Estimates, from a fitted model

Q: What is the ML-estimated workfunction of Fe0.66Al0.34N?
A: 6.01 eV.

Q: What is the ML-estimated elastic constant C44 of Ta3Co?
A: 62 gigapascals.

Q: What is the ML-estimated index of refraction of Na3PO4?
A: 1.5.

Q: What is the ML-estimated linear expansion coefficient of Ba5Ga3?
A: 18 10⁻⁶/K.

Q: What is the ML-estimated Debye temperature of Al0.1La0.9N?
A: 370 K.

Q: What is the ML-estimated lattice parameter of ZnCuLaS2 (#164)?
A: 5.779 ångströms.

Q: What is the ML-estimated Debye temperature of CsHf2V3O12?
A: 340 K.

Q: What is the ML-estimated longitudinal wave velocity of Cd2Ag3Bi3Te2Se6?
A: 2758 m/s.

Q: What is the ML-estimated atomic volume of EuSiPd?
A: 21.8 Å³.

Q: What is the ML-estimated elastic stiffness constant C13 of EuTl9Se6?
A: 11.0 GPa.